Q: What does ML-DFT (r2SCAN) give for orthorhombic intermetallic Zr6Co5Cu (Immm, No. 71)?
A: The spin polarisation of current is 38 %.

Q: What does ML-r2SCAN+rVV10 with HSE06 band edges give for Pm-3m VRh3(100) on I-42d AgGaSe2(110) (remark: this method failed a lab check)?
A: The hole barrier is 1.22 eV.